These calculated values have been blurred a little, so none is exact.

Approximate HSE06 hybrid DFT complex binding energy (neutral defects, energy released on pairing) for the F<sub>O</sub>–Vac<sub>Al</sub> complex in theta-Al<sub>2</sub>O<sub>3</sub>: about 6.4 eV.
The short answer is that the approximate HSE06 hybrid DFT complex binding energy (neutral defects, energy released on pairing) for the P<sub>Si</sub>–Ti<sub>Si</sub> complex in beta-Si<sub>3</sub>N<sub>4</sub> is about 2.1 eV.
With exchange and correlation described by approximate r2SCAN meta-GGA, the relative energy when substituting for Ge in the bulk-like region of Ge (main interface site = 0) for lead occupying the germanium site at the interface of GaAs grown on (110)-oriented germanium (1.46×10¹⁴ per cm²) is 0.09 eV.
The approximate r2SCAN+rVV10 with HSE06 band edges prediction for the electron barrier from the substrate into the film of cubic GeTe(111) deposited on cubic Cs<sub>2</sub>SnCl<sub>6</sub>(111) is about -0.16 eV.
